Estimates from a network trained on simulations for materials that may not exist.

| crystal | symmetry | functional | remark | estimated electronic band gap [eV] |
|---|---|---|---|---|
| Si<sub>2</sub>OSe<sub>3</sub> | #162 | ML-HSE06+D3 | - | 3.32 |
| Mg<sub>2</sub>PoSe | #122 | ML-HSE06+D3 | - | 2.38 |
| RbDy<sub>2</sub>HS<sub>2</sub>O<sub>10</sub> | #4 | ML-DFT-HSE06 | 4f levels left out | 7.40 |
| Sr<sub>4</sub>GaZr<sub>3</sub>O<sub>12</sub> | #229 | ML-DFT-HSE06 | - | 0.00 |
| Sr3Mn6CdCu2O12 | Imma | ML-GW (G0W0@r²SCAN) | - | 1.43 |
| SrIrGa<sub>4</sub> | #63 | ML-DFT-HSE06 | - | 0.00 |
| In27P26Sb | F-43m | ML-DD-r²SCANH with spin-orbit coupling | - | 1.19 |
| NaLi<sub>2</sub>Sc<sub>3</sub>S<sub>6</sub> | #12 | ML-GW (G0W0@HSE06) | - | 3.31 |
| Ra<sub>2</sub>NbF<sub>8</sub> | #8 | ML-GW (G0W0@r²SCAN) | - | 3.69 |
| CaSn<sub>2</sub>O<sub>5</sub> | #55 | ML-DFT-HSE06 | - | 3.78 |
| Mg4ZnSe5 | R3m | ML-DFT-HSE06 | - | 2.97 |
| Cs<sub>2</sub>Na<sub>3</sub>In<sub>3</sub>Ga<sub>2</sub>As<sub>8</sub>O<sub>30</sub> | #2 | ML-DFT-HSE06 | - | 4.58 |